Machine-learning estimates, not calculations

| Crystal | Method | Remark | Ideal work of separation [J/m²] |
|---|---|---|---|
| I4/mcm CuAl2(110) on Pm-3m HfIr3(111) | ML-r2SCAN+rVV10 | - | 4.75 |
| film of Cu(110) (Fm$\bar{3}$m) on CuGaS$_{2}$(110) (I$\bar{4}$2d) | ML-r2SCAN+rVV10 | this method failed a lab check: work of separation | 1.47 |
| film of Sn(101) (I4$_{1}$/amd) on ScNi$_{2}$(100) (Fd$\bar{3}$m) | ML-r2SCAN+rVV10 | - | 2.87 |
| Fd-3m SrPd2(111) on Pm-3m SrHg(110) | ML-r2SCAN+rVV10 | - | 1.46 |
| film of MoN(11$\bar{2}$0) (P6$_{3}$mc) on CuBr(110) (F$\bar{4}$3m) | ML-r2SCAN+rVV10 | this method failed a lab check: work of separation | 1.42 |
| film of Ni$_{3}$B(010) (Pnma) on AlN(10$\bar{1}$0) (P6$_{3}$mc) | ML-r2SCAN+rVV10 | this method failed a lab check: work of separation | 2.83 |
| film of Cu$_{2}$GeTe$_{3}$(101) (Imm2) on TiRe(111) (Pm$\bar{3}$m) | ML-r2SCAN+rVV10 | - | 3.49 |
| film of LaCu$_{2}$(10$\bar{1}$1) (P6/mmm) on K$_{2}$Te(110) (Fm$\bar{3}$m) | ML-r2SCAN+rVV10 | this method failed a lab check: work of separation | 0.67 |
| film of Ti$_{6}$O(10$\bar{1}$0) (P$\bar{3}$1c) on YAlO$_{3}$(110) (Pnma) | ML-r2SCAN+rVV10 | this method failed a lab check: work of separation | 2.61 |
| film of V$_{3}$B$_{4}$(001) (Immm) on LaCuO$_{2}$(01$\bar{1}$2) (R$\bar{3}$m) | ML-r2SCAN+rVV10 | this method failed a lab check: work of separation | 2.39 |
| film of NdMg$_{2}$(111) (Fd$\bar{3}$m) on YH$_{2}$(111) (Fm$\bar{3}$m) | ML-r2SCAN+rVV10 | - | 1.45 |
| film of CaHCl(001) (P4/nmm) on SrCuAs(10$\bar{1}$0) (P6$_{3}$/mmc) | ML-r2SCAN+rVV10 | - | 0.31 |
| WC-terminated W$_{2}$C(110) covered by NiAl(110) | ML-r2SCAN+rVV10 | this method has passed no lab check, and failed one on pairs that react | 3.3 |
| film of Pm(0001) (P6$_{3}$/mmc) on TiRe(100) (Pm$\bar{3}$m) | ML-r2SCAN+rVV10 | - | 3.77 |
| rutile-type TiO$_{2}$(100) covered by Pb(001) | ML-r2SCAN+rVV10 | this method failed a lab check: a work of adhesion's change between two substrates | 0.44 |
| film of YZn(110) (Pm$\bar{3}$m) on ZnTiO$_{3}$(0001) (R$\bar{3}$) | ML-r2SCAN+rVV10 | this method failed a lab check: work of separation | 2.47 |
| P4/mmm BaNb4O6(001) on P4/nmm PbClF(001) | ML-r2SCAN+rVV10 | this method failed a lab check: work of separation | 0.76 |
| film of Co$_{2}$FeAl(110) (Fm$\bar{3}$m) on YPt$_{3}$(110) (Pm$\bar{3}$m) | ML-r2SCAN+rVV10 | - | 4.57 |
| film of ZnIn$_{2}$Se$_{4}$(100) (I$\bar{4}$) on SrSnO$_{3}$(010) (Pnma) | ML-r2SCAN+rVV10 | - | 0.36 |
| film of BaTiO$_{3}$(010) (Amm2) on CuGaS$_{2}$(101) (I$\bar{4}$2d) | ML-r2SCAN+rVV10 | - | 1.1 |
| film of Pt$_{2}$Te$_{3}$(0001) (R$\bar{3}$m) on ZrPtGe(001) (Pnma) | ML-r2SCAN+rVV10 | - | 1.41 |
| film of NbO(110) (Pm$\bar{3}$m) on Fe$_{3}$Al$_{2}$Si$_{4}$(010) (Cmcm) | ML-r2SCAN+rVV10 | - | 2.56 |
| film of LuS(100) (Fm$\bar{3}$m) on TmTl(100) (Pm$\bar{3}$m) | ML-r2SCAN+rVV10 | - | 2.08 |
| film of Bi$_{3}$Se$_{4}$(0001) (R$\bar{3}$m) on YCo$_{5}$(0001) (P6/mmm) | ML-r2SCAN+rVV10 | - | 2.1 |